formula  symmetry  case  functional  remark  result
Sc4Tl3InTe12  Pmn2_1, orthorhombic  tellurium vacancy (VTe)  ML-DD-RSH-CAM  further charges may be stable  trap depth Ec − Et (0/+1) 0.62 eV
Ti3AuMg  Cmmm, orthorhombic  -  ML-r²SCAN  -  E_form (SOC) -0.24 eV atom⁻¹
LaCrTiO5  Pbam, orthorhombic  -  ML-r2SCAN+U  -  predicted band gap volume deformation potential 0.84 eV
Ag4Zn3Al  I4/mmm  -  ML-r²SCAN  -  smallest principal plasma frequency 8.05 eV
C2H8BiGeSbS4  P2_1, monoclinic  -  ML-r2SCAN+rVV10 shifted to the HSE06 gap  -  predicted absorption onset relative to the band gap 0.141 eV
Cs2NaYI6  Fm-3m  at 300 K  ML-r²SCAN  -  κ-weighted median phonon speed 1.26 km s⁻¹
La3Pd2Ag4  C2/m, monoclinic  -  ML-r²SCAN  -  atomic volume 23.9 Å3/atom
RbZnAsO4  P2_1, monoclinic  -  ML-r²SCAN  -  elastic tensor component C12 29 GPa
Re3SbSi2  Pmc2_1, orthorhombic  -  ML-r²SCAN  -  shear wave velocity 3.01 km s⁻¹
GeRh6P4  C2/m, monoclinic  -  ML-r²SCAN  -  unscreened free-carrier plasma energy ħω_p 2.76 eV
ordered YGa0.5In1.5  P6_3/mmc, hexagonal  -  ML-r²SCAN  -  lowest principal unscreened plasma frequency 3.00 eV
Nb7Mo  P2/c, monoclinic  -  ML-r²SCAN  -  ε2^inter(5 eV) 19.8